ML estimates for materials that may not exist (not calculations).

Calculations on In8Al23BP32 [P-42m] with ML-r2SCAN yield a predicted energy band gap of 1.9 eV.

Calculations on the (010) surface plane of Sn₁₀Zr₄Sc₅ [C2/m] with ML-RPBE yield a RPBE E_ad(OH) of -1.7 eV.

With ML-r2SCAN, we obtain for ZrGe on GaN(000-1) an interface energy per unit area of 0.9 J/m².

Calculations on Cu4PSe4I [I-4] with ML-r2SCAN yield an E_f of -0.2 eV/atom.

Calculations on amorphous In38Zn30Mg23Sr9 oxide with ML-r²SCAN+rVV10 (remark: a learned potential made the glass) yield a tensile modulus of 98 GPa.

With ML-r2SCAN, we obtain for GaCa₂SbN₄ [Pmn2₁] a predicted energy band gap of 1.3 eV.

With ML-r2SCAN, we obtain for Ga and Bi on each other's sites in Bi3GaTe6 [Ia-3] (charge: 0) a total energy change on exchanging the positions of two nearby atoms of 0.7 eV.

With ML-r²SCAN+rVV10 with HSE06 band edges, we obtain for a K_Ba center in ordered BaSe₀.₅S₀.₅ [R-3m] (remark: further charges may be stable) an acceptor level (0/1−) above E_v of 0.4 eV.

Calculations on the (130) surface plane of AgLaSi₂ [Cmcm] with ML-r2SCAN yield a WF of 3.8 eV.

With ML-r2SCAN, we obtain for a dilute V solute in Mn [I-43m] an E_sol relative to the pure solute element of -0.4 eV.

With ML-r²SCAN+U, we obtain for MoCoSr₂O₆ [P2₁/c] a bulk modulus B_0 of 148 GPa.

With ML-r²SCAN+rVV10 with HSE06 band edges, we obtain for a Sn_In center in InScTe₃ [Cmc2₁] (in the growth regime where the defect forms most readily) (remark: further charges may be stable) a formation energy for E_F in the middle of the band gap of 0.5 eV.

Calculations on GaSeCl [P3m1] with ML-HSE06 yield an electronic contribution to the dielectric constant of 4.5.

With ML-r2SCAN, we obtain for a V_Ag⁰ center in Ba₆MgSi₉Ag₃Pd [P2₁/m] (silver-rich environment) a formation enthalpy of 1.0 eV.

With ML-r²SCAN with HSE06 band edges, we obtain for Hf₅Si₃ on a ZnO(000-1) substrate (remark: this method failed a lab check) an E_c − E_F at the interface of 0.1 eV.

With ML-r²SCAN+rVV10 with HSE06 band edges, we obtain for the interface between Cd(0001) and Hf-terminated SrHfO₃(010) an E_c − E_F at the interface of 2.3 eV.

Calculations on In0.3125Ga0.6875As0.125Sb0.875/In0.125Al0.875As0.3125Sb0.6875 on In0.375Al0.625Sb(110) with ML-HSE06+SOC (remark: this method failed a lab check) yield a conduction band offset E_c(second layer) − E_c(first layer) of 0.7 eV.

Calculations on a Si_Al center in ordered In₀.₅Al₀.₅N [Pmc2₁] with ML-HSE06 (remark: further charges may be stable) yield a donor level (1+/0) above E_v of 2.5 eV.

Calculations on glassy Co₃₃Pb₉Ti₅₈ with ML-r2SCAN (remark: a learned potential made the glass; the modulus is about 15% above a fully relaxed glass's) yield a tensile modulus of 96 GPa.

Calculations on a MgS/In₀.₈₁₂₅Al₀.₁₈₇₅As₀.₈₇₅Sb₀.₁₂₅ heterostructure, pseudomorphic on In₀.₃₄Al₀.₆₆As(001) with ML-HSE06+SOC (remark: this method failed a lab check) yield a conduction band offset E_c(second layer) − E_c(first layer) of -1.0 eV.

Calculations on the (001) surface plane of Fe₄O₅ [I4₁/amd] with ML-r²SCAN+rVV10 yield a WF of 4.4 eV.

Calculations on Ru₄Sn₃Zn₃Sr₁₀ [Cmmm] with ML-r2SCAN yield an unscreened plasma frequency of 2.0 eV.

Calculations on Re(0001) on GaN(11−20) (wurtzite structure) with ML-r²SCAN+rVV10 with HSE06 band edges yield an E_c − E_F at the interface of 1.1 eV.

With ML-r2SCAN, we obtain for the (201) surface plane of RuNa₃H₇ [P4₂/mnm] an ionization potential of 4.1 eV.